Approximate values: calculated results with some random noise added.

The approximate HSE number for the energy on the substitutional site in the first atomic layer of Si relative to the main interface site of substitutional Pb on Ge or Si sites at the Ge/Si(111) interface (1.95 × 10¹⁴ atoms per square centimeter) is about 0.00 eV.
The reversible work per unit area to separate the interface into two free surfaces obtained with approximate r2SCAN+rVV10 for an AgMg(110) coating on W-ended WC(0001) (tungsten carbide type) is 3.20 J/m2.
In the case of a pair made of F incorporated on the O sublattice and N incorporated on the O sublattice (F(O)–N(O)) in monoclinic Ga2O3, the binding energy (> 0 is attractive) for neutral pair from neutral constituents from approximate HSE is about 2.19 eV.
For reference, the approximate HSE binding energy (> 0 is attractive) for neutral pair from neutral constituents for a pair made of C incorporated on the O sublattice and F incorporated on the O sublattice (C(O)–F(O)) in m-HfO2 is about 3.01 eV.
For a pair made of Sc incorporated on the Si sublattice and O in an interstitial position (Sc(Si)–O(i)) in 4H-SiC (remark: at or just beyond a band edge in HSE06), the (+2/+1) thermodynamic transition level below the conduction band edge at the approximate HSE level of theory is about 3.48 eV.
Note that the approximate HSE metastable (−1/−2) thermodynamic transition level above the valence band edge for a pair made of In incorporated on the Hf sublattice and F in an interstitial position (In(Hf)–F(i)) in monoclinic HfO2 (#14) (remark: In_Hf–F_i can rearrange into a lower defect) is about 1.97 eV.
The approximate r²SCAN prediction for the (+2/+1) thermodynamic transition level above the valence band edge of a pair made of Si incorporated on the Al sublattice and interstitial N (Si(Al)–N(i)) in AlN is 1.02 eV.
